SbSe (space group Pnma), (011) surface by an ML model of the study of adsorption in HSE06+D4 (starting from r²SCAN's structures) => E_ads of OH (HSE06+D4) 0.75 eV
Cu2InAlO4 (space group P-3m1), (10-10) surface by an ML model of the study of adsorption in HSE06+D4 (starting from r²SCAN's structures) => E_ads of OH (HSE06+D4) 0.82 eV
(0001)-oriented Fe5Si surface (space group P-3m1, trigonal) by an ML model of the study of adsorption in HSE06+D4 (starting from r²SCAN+rVV10's structures) => HSE06-D4 Ead of H -0.66 eV
(11-21)-oriented NbSi2 surface (space group P6_422, hexagonal) by an ML model of the study of adsorption in HSE06+D4 (starting from r²SCAN's structures) => HSE06-D4 Ead of O -1.36 eV
Mg36Hf4BiB3 (space group P-3m1), (0001) surface by ML-RPBE => E_ads of OH (RPBE) -1.26 eV
(100)-oriented In5Al3La4Sr6O2 surface (space group Amm2, orthorhombic) by an ML model of the study of adsorption in HSE06 (starting from r²SCAN+rVV10's structures) => S adsorption energy (HSE06) -2.89 eV
(112)-oriented Sn3Nb surface (space group I4/mmm, tetragonal) by ML-RPBE => adsorption energy of atomic hydrogen at the GGA-RPBE level -0.13 eV
(111)-oriented La2GeS4 surface (space group Fd-3m, cubic) by ML-r2SCAN => r2SCAN-calculated adsorption energy E_ads for H2O -0.90 eV
In8AlAs9 (space group Cmc21), (010) surface by an ML model of the study of adsorption in HSE06+D4 (starting from r²SCAN's structures) => HSE06-D4 Ead of S 0.05 eV
BaAg2SiSe2S2 (space group Fmm2), (012) surface by ML-RPBE => adsorption energy of atomic hydrogen at the GGA-RPBE level 0.82 eV
CoAuSe2 (space group P63/mmc), (10-10) surface by an ML model of the study of adsorption in HSE06 (starting from r²SCAN+rVV10's structures) => S adsorption energy (HSE06) 0.42 eV
(10-11)-oriented Au7AgGa8Mn8 surface (space group R-3m, rhombohedral) by an ML model of the study of adsorption in HSE06 (starting from r²SCAN's structures) => CO adsorption energy (HSE06) -0.79 eV
(001)-oriented Cr3Si surface (space group Pnma, orthorhombic) by an ML model of the study of adsorption in HSE06 (starting from r²SCAN's structures) => CO adsorption energy (HSE06) -2.35 eV
(10-17)-oriented InGeTe surface (space group R-3m, rhombohedral) by ML-r2SCAN => energy of oxygen adsorption with the regularized-restored SCAN (r²SCAN) functional 0.80 eV
(110)-oriented Be10Mg8Na3K3P14 surface (space group P4mm, tetragonal) by ML-RPBE => adsorption energy of atomic hydrogen at the GGA-RPBE level 0.19 eV
(001)-oriented InCa4 surface (space group P2/m, monoclinic) by ML-RPBE => E_ads of CO (RPBE) -1.20 eV